Estimates, from a fitted model

# ML-estimated formation enthalpy [eV/atom]; ML-estimated highest zone-centre phonon frequency [cm⁻¹]; ML-estimated room-temperature thermal conductivity [W/(m K)]
CoTa | -0.23, 269, 21
YSb2 | -0.86, 175, 11
Zr0.79Y0.21O1.893 | -3.82, 774, 2.1
Co4C3 | 0.14, 795, 10
CsGe3 | -0.19, 276, 2.2
BiLa2 | -0.88, 118, 4.4
Pd3Al | -0.67, 273, 44
MgCrH8O8 | -1.38, 2983, 1.8